{"formula": "Ba2Y2Be2Sb4O7", "sg": "R3m", "xc": "ML-r²SCAN", "ε_0 − ε_∞": 9.8}
{"formula": "MgRb₄Cl₆", "sg": "#167", "xc": "ML-r2SCAN+rVV10 shifted to the HSE06 gap", "ordinary index n_o at 589 nm (E ⊥ c)": 1.62}
{"formula": "Al₃RuCa", "sg": "#107", "xc": "ML-r²SCAN", "interband imaginary permittivity ε″ at 5 eV": 5.85}
{"formula": "Pt2RhAgSb2", "sg": "P21/m", "xc": "ML-r2SCAN+rVV10", "tensile modulus [GPa]": 100}
{"formula": "Mn₆S₂SeN", "sg": "#225", "xc": "ML-r²SCAN", "small-sphere absorption in water over the 700–1350 nm range [μm²/μm³]": 5.64}
{"formula": "ZnCu₂Si₂SnAu₃", "sg": "#2", "xc": "ML-r²SCAN", "R(550 nm) [%]": 63.9}
{"formula": "Ti3Sb2S6", "sg": "P63/mcm", "xc": "ML-r²SCAN", "first moment of the normalized phonon density of states [cm^-1]": 221}
{"formula": "Mn₆Sc₄SiN₄", "sg": "#6", "xc": "ML-r²SCAN", "interband imaginary permittivity ε″ at 0.75 eV": 27.0}
{"formula": "MgTiGaN2", "sg": "P1", "case": "(001) surface", "xc": "ML-r²SCAN", "E_SS − E_V (filled surface states) [eV]": 0.158}
{"formula": "Pt₆CrNb₃Zr₈", "sg": "#107", "xc": "ML-r²SCAN", "solar energy absorption of an opaque layer [%]": 37.3}
{"formula": "SnInRbCl₆", "sg": "#149", "xc": "ML-r2SCAN+rVV10 shifted to the HSE06 gap", "direct absorption edge (α = 1 μm⁻¹) [eV]": 4.08}
{"formula": "CoWMoO6", "sg": "Cc", "xc": "ML-HSE06", "predicted energy gap including spin-orbit interaction [eV]": 1.55}
{"formula": "Os₄MgTa₂La", "sg": "#139", "xc": "ML-r²SCAN", "V/N [Å³/atom]": 17.6}
{"formula": "PaYCa₂S₆", "sg": "#146", "xc": "ML-r2SCAN+SOC", "SOC-induced valence-band spin splitting [meV]": 22.59}
{"formula": "Ca₆I₅Cl₇", "sg": "#38", "xc": "ML-r2SCAN+SOC", "E_g (r2SCAN+SOC) [eV]": 4.26}
{"formula": "LuNbSi", "sg": "P-3m1", "xc": "ML-r²SCAN", "interband imaginary permittivity ε″ at 0.5 eV": 38.5}
{"formula": "TiRh3Fe8", "sg": "P3m1", "xc": "ML-r²SCAN", "charge-current spin polarization P_j [%]": 42}
{"formula": "Si₃H₁₄C₁₃", "sg": "#164", "case": "T = 300 K", "xc": "ML-r²SCAN", "median free path of the heat carriers [nm]": 29.1}
{"formula": "BaCs₄Sb₂Cl₁₂", "sg": "#166", "xc": "ML-r²SCAN", "r2SCAN band gap without spin-orbit coupling [eV]": 3.34}
{"formula": "NiAg₂Si", "sg": "#225", "xc": "ML-r²SCAN", "interconnect figure of merit ρλ [×10⁻¹⁶ Ω m²]": 8.2}
{"formula": "Al₀.₇₅Ga₀.₂₅As₀.₁₈₇₅P₀.₆₂₅Sb₀.₁₈₇₅/SiGe (Ge fraction 0.75) heterostructure grown on GaAs(001)", "xc": "ML-HSE06+SOC", "predicted band gap of the second layer [eV]": 0.90}
{"formula": "PtOS", "sg": "#11", "xc": "ML-r2SCAN+rVV10", "modulus of hydrostatic compression [GPa]": 49}
{"formula": "Ti16Ga7B8Br", "sg": "P-6m2", "xc": "ML-r²SCAN", "density of states at the Fermi level [per eV per atom]": 0.456}
{"formula": "Pd₃Sr₂O₈", "sg": "#12", "xc": "ML-r²SCAN", "bulk-to-shear modulus ratio": 3.07}